A fitted model's guesses for known or invented materials.

At the ML-r2SCAN+rVV10 with HSE06 band edges level, rhombohedral KNdTe$_2$ (0001) deposited on rhombohedral Y$_6$WO$_{12}$ (01-12), coincidence cell 2 (remark: 4f levels left out) shows a VBO (KNdTe$_2$ − Y$_6$WO$_{12}$) of 2.67 eV.
According to ML-r²SCAN, tetragonal Ba$_2$InMo$_4$W$_2$Au$_2$ in P4/mmm, #123 has a plasma frequency of 3.34 eV.
According to an ML model of the study of adsorption in HSE06 (starting from r2SCAN's structures), a (210)-oriented orthorhombic CaSc$_2$BeO$_5$ surface in Pna2$_1$, #33 has an E$_{ads}$ of OH (HSE06) of 0.72 eV.
According to ML-r²SCAN, the (111) surface of Ta2In in I4/mcm has a work function Φ of 4.20 eV.
According to ML-r2SCAN with HSE06 band edges, a film of AuCu on InAlAs$_2$ (001) (remark: this method failed a lab check) has an n-type Schottky barrier of 0.67 eV.
According to ML-r2SCAN+rVV10, Fm-3m ZrN(100) on R-3m KTbS2(10-14) (remark: this method failed a lab check) has a work of interfacial separation of 0.83 J/m².
At the ML-r2SCAN+rVV10 level, orthorhombic BaAl$_4$Te$_{13}$Se$_6$ in Pmn2$_1$, #31 shows an effective mass (holes) of 1.40 mₑ.
At the ML model of a dielectric-dependent hybrid with spin–orbit coupling level, BaTiO3/PbZr0.25Sn0.75O3 on CaZrO3(001) (remark: this method failed a lab check) shows a VBO (BaTiO$_3$ − PbZr$_{0.25}$Sn$_{0.75}$O$_3$) of -0.31 eV.